According to ML-r²SCAN, a neutral vacancy on the indium sublattice (V$_{\mathrm{In}}$) in Sc$_4$InS$_8$ (space group C2/m) (at the In-rich extreme) has a formation energy of 3.74 eV.

At the ML-r2SCAN+rVV10 level, orthorhombic Ag$_3$Sn (100)/cubic Si (100) (remark: this method failed a lab check) shows a work of separation of 1.78 J/m².